the 6H-SiC (000-1)–Ca2In interface was studied in ML-r²SCAN, where its specific interface energy γi equals 1.4 J/m2.
Within ML-r²SCAN, the AlN (000-1)–Be4B interface is found to have a specific interface energy γi of 1.8 J/m2.
Within ML-r²SCAN, the SiGe (001)–V3Pd interface is found to have a specific interface energy γi of 0.3 J/m2.
Within ML-r²SCAN, the Si (110)–NbH2 interface is found to have a specific interface energy γi of 0.9 J/m2.
Within ML-r²SCAN, the GaP (110)–VPt interface is found to have a specific interface energy γi of 0.8 J/m2.
the GaP (001)–Au interface was studied in ML-r²SCAN, where its specific interface energy γi equals 0.7 J/m2.
Within ML-r²SCAN, the SiGe (001)–Y2C interface is found to have a specific interface energy γi of -0.7 J/m2.
the ZnS (110)–RhGe interface was studied in ML-r²SCAN, where its specific interface energy γi equals 1.4 J/m2.
the H-terminated diamond (001)–MgIr2 interface was studied in ML-r²SCAN, where its specific interface energy γi equals 1.9 J/m2.
Within ML-r²SCAN, the AlN (000-1)–V5Si3 interface is found to have a specific interface energy γi of 3.0 J/m2.
Within ML-r²SCAN, Ni2B on InP(001) is found to have a specific interface energy γi of 1.0 J/m2.
the α-Ga2O3 (0001)–Mo5Si3 interface was studied in ML-r²SCAN, where its specific interface energy γi equals 0.9 J/m2.